{"compound": "tin diselenide (0001) on an indium tantalate (11-1) substrate, lattice match 3", "method": "ML-r²SCAN+rVV10 with HSE06 band edges", "hole barrier from SnSe2 into InTaO4 [eV]": 1.40}
{"compound": "sodium oxide (111) on a barium aluminate (0001) substrate", "method": "ML-r²SCAN+rVV10 with HSE06 band edges", "hole barrier from Na2O into BaAl2O4 [eV]": 1.38}